Machine-learning estimates, not calculations

- anatase TiO2, nearest-neighbour configuration of O occupying one Ti site and a single Zn atom replacing Ti: estimated HSE06 association energy for O_Ti(+2) + Zn_Ti(-2) → O_Ti–Zn_Ti(0) 0.99 eV
- quartz-type GeO2, Cl_O-Y_Ge complex: ML-predicted HSE06 pair binding energy (Cl_O(+1) + Y_Ge(+1) → Cl_O–Y_Ge(+2)) 0.68 eV
- monoclinic ZrO2, nearest-neighbour configuration of F at a site normally held by O and W substituting for Zr: surrogate HSE06 (remark: shallow levels aren't counted) CBM-referenced depth of ε(+2/+1) 1.93 eV
- low quartz (SiO2), complex of a F atom at an interstitial site and a Si interstitial: estimated HSE06 binding energy of the pair in charge state -2 -0.32 eV
- bixbyite In2O3 (space group Ia-3), N substituting for O paired with Se replacing an O atom: ML-predicted HSE06 (remark: shallow levels aren't counted) transition level below conduction band (+6/+5) 2.32 eV
- cubic GaAs, first-neighbour pair formed by Si at a site normally held by Ga and P at a site normally held by As: surrogate HSE06 energy gain upon P_As(0) + Si_Ga(+1) → P_As–Si_Ga(+1) -0.04 eV
- zinc-blende ZnSe, Sn_Zn + V_Zn complex in the 0 charge state: estimated HSE06 diffusion barrier 1.66 eV
- InGaZnO4 (space group P2/m), single F interstitial immediately neighbouring K on the Ga sublattice, an ordered alloy: ML-HSE06 pair binding energy for a Fermi level at mid-gap 0.78 eV
- SnO (space group P4/nmm), migration of interstitial molybdenum, tetragonal, charge +4: ML-estimated HSE06 migration energy 1.3 eV
- GaP (space group F-43m), interstitial Co diffusion, zinc-blende, charge +2: ML-r2SCAN migration enthalpy 0.77 eV
- CaF2 (space group Fm-3m), C_F-C_F complex: ML-estimated HSE06 reaction energy gain for C_F(+2) + C_F(+2) → C_F–C_F(+4) 5.04 eV
- zinc-blende InP (space group F-43m), Ta on the In sublattice in the first coordination shell of one Ta atom in place of a host In atom: ML-predicted HSE06 (remark: shallow levels aren't counted) +2/+1 level, VBM-referenced 1.04 eV
- hexagonal La2O3, complex of a Ga_La substitution and a Co_i interstitial: ML-HSE06 neutral binding energy 0.72 eV
- beta-Si3N4, S on the N site next to an extra, interstitial H atom: ML-predicted HSE06 (remark: shallow levels aren't counted) ε(+2/0) referenced to the valence band edge 2.28 eV
- monoclinic HfO2, As_O-La_Hf complex: ML-HSE06 binding energy (positive if they attract) (As_O(0) + La_Hf(-1) → As_O–La_Hf(-1)) 0.43 eV
- wurtzite GaN, 1NN complex of Sc at a site normally held by Ga with Y at a site normally held by Ga: estimated HSE06 fixed-charge binding energy (q = 0) 0 eV
- 3C-SiC (space group F-43m), substitutional Ge on the Si site next to one As atom in place of a host C atom: ML-HSE06 E_B (neutral) -0.1 eV
- AlN (space group P63mc), Ta(i) in charge state +5, wurtzite: ML-predicted r2SCAN migration barrier 2.23 eV
- β-Ga2O3, complex of an As_Ga substitution and a cadmium atom occupying a gallium site: ML-estimated HSE06 binding energy evaluated at mid-gap 1.02 eV
- zinc-blende ZnS, Zr(i) in charge state +2: ML-predicted r2SCAN kinetic barrier to long-range diffusion 1.42 eV
- SnO2 (space group P42/mnm), Sc migration by the interstitial mechanism, rutile, charge +1: ML-predicted HSE06 diffusion barrier 1.01 eV
- rhombohedral LaAlO3, Zr substituting for Al next to an extra, interstitial Mn atom: ML-HSE06 binding energy (Fermi level at the valence band's top) -0.55 eV
- diamond cubic Si (space group Fd-3m), complex of an As atom occupying a Si site and a Pd_Si substitution: surrogate HSE06 energy lowering upon pairing, As_Si(+1) + Pd_Si(0) → As_Si–Pd_Si(+1) 0.46 eV
- theta-Al2O3 (space group C2/m), single As atom replacing O in the first coordination shell of an extra H atom between lattice sites: ML-estimated HSE06 binding energy (positive if they attract) (between neutral defects) 3.89 eV
- hafnon, HfSiO4, I on O moving with a neighbouring V_O with charge +3: ML-r2SCAN migration barrier 3.47 eV
- orthorhombic YF3, interstitial Br atoms carrying total charge +1: ML-estimated r2SCAN migration enthalpy 0.81 eV
- wurtzite ZnO, Fe interstitial beside Al on the Zn site: surrogate HSE06 (remark: shallow levels aren't counted) +3/+2 ionization level above the VBM 0.84 eV
- rock-salt MgO, Y occupying one Mg site adjacent to a vacancy on the Mg sublattice: estimated HSE06 binding energy (positive if they attract) (Fermi level at the valence band's top) 0.09 eV
- h-BN, La on the B sublattice and F substituting for N on neighbouring sites: ML-predicted HSE06 (remark: shallow levels aren't counted) location of ε(+1/0) above the valence band edge 3.24 eV
- SiGe (space group F-43m), Be on interstitial sites with charge 0, ordered zinc-blende: surrogate r2SCAN hopping barrier for long-range diffusion 0.7 eV
- Si2N2O (space group Cmc21), F replacing a N atom paired with Ga in place of one Si atom: estimated HSE06 (remark: shallow levels aren't counted) transition level above valence band (-1/-3) 6.06 eV
- Ge (space group Fd-3m), interstitial K diffusion, diamond-cubic, charge +1: ML-predicted HSE06 hopping barrier for long-range diffusion 1.36 eV